Estimates, from a fitted model

Columns: ML-estimated band gap [eV]; ML-estimated melting point [K]; ML-estimated heat of formation [eV/atom]
Na3Nb2Se11 | 1.6, 849, -0.76
Cu₂MnCs₂S₄ | 1.2, 1107, -0.90
Sr₂.₉₈Ca₀.₀₂Ti₂O₅F₄ | 3.5, 1512, -3.66
SnSm₂K₂Te₂Se₄ | 1.5, 1203, -1.41
Hg₇.₅As₄Cl₅.₇Br₀.₃ | 1.8, 599, -0.47
Cs₂SeF₆ | 5.1, 691, -2.35
InRbTe₂ | 1.9, 1044, -0.81
GeTeSe | 1.1, 792, -0.22
Nb₃NaBa₂O₁₀ | 3.4, 1688, -3.03
Ga₄GeTe₇ | 1.1, 962, -0.43
Sn₀.₉Ta₀.₁O₂ | 4.1, 2021, -2.10
V₁.₉₆Yb₀.₀₄O₅ | 2.2, 1005, -2.34
TiSr₂Se₂S₂ | 0.74, 1439, -1.94
Cd₄Ta₃KO₁₂ | 3.9, 1685, -2.37
manganese fluorosilicate (MnSiF₆) | 7.7, 796, -3.28
Ca4GaAgS6 | 3.0, 1449, -1.76
Ru₂.₄C₀.₆EuO₆ | 0.9, 1484, -1.75
PtNd₂S₄ | 1.3, 1853, -1.78
RbY₀.₂Gd₀.₈ZnTe₃ | 1.9, 1329, -1.23
V₀.₀₅Mo₀.₉₅Se₂ | 1.4, 1503, -0.78
Ba₃Mg₀.₉₈Sr₀.₀₂Ta₂O₉ | 4.3, 2263, -3.34
DyNaK₂Cs₂Br₈ | 5.3, 893, -2.08
Pb₃S₁₁Sn₅ | 1.0, 987, -0.53
SiAs₁.₉₅Ni₀.₀₅ | 1.0, 1073, -0.14